Estimates, from a fitted model

Columns: ML-estimated bandgap [electron volts]; ML-estimated Young's modulus [GPa]; ML-estimated Debye temperature Θ_D [K]
KNaP₂Se₈, 2.2 20.2 160
Na₂WO₁.₈₉Br₄.₁₁, 2.9 19.3 150
Sr₂SbAsSe₅, 1.3 45.0 200
MgYbRbS₃, 2.8 53 240
InDyO₃, 3.7 172 410
Tl2SbS3, 1.7 23.1 140
Pb₃In₄Nb₂BaO₁₅, 3.2 142 350
Al₀.₉Ga₀.₁As₀.₇Sb₀.₃, 1.7 93 350
monoclinic CuIn₃Rb₂Se₆ (C2/c, monoclinic), 1.6 34.1 170
tetragonal VCa₂O₄ (I4/mmm, tetragonal), 0.44 197 590
Li3ErSb2, 0.53 79 290
tetragonal AgInGeTe₄ (I4̄, tetragonal), 0.8 38.1 160
Cs₂ZnGe₃Te₇.₅₂S₀.₄₈, 1.1 23.3 140
Na0.95Li0.05TcO4, 3.3 35.7 280
CdTlHBr₄, 3.7 17.5 120
K3Rb2InCoCl10, 3.2 20.6 190
NiBi₂S₄, 0.62 55 210
Hf0.8Zr0.2SnF6, 5.2 62 260
K3Ir2Cl9, 2.2 22.9 170
Li0.02Na0.98AlO2, 6.2 109 580
AlY₃Te₆, 1.2 51 200
Gd2B2SiO8, 6.9 214 570
Ti₀.₉₅Fe₀.₀₅O₂, 3.1 241 700
hexagonal NaSn₀.₉₇Ge₀.₀₃P (P6₃mc, hexagonal), 1.0 51 280